Learned estimates of DFT results for possibly hypothetical materials

[ML-r²SCAN+rVV10 with HSE06 band edges] FeSi(110) [P213] on a MoSe2(0001) [P63/mmc] substrate, coincidence cell 2: VBO (FeSi − MoSe2) = -0.02 eV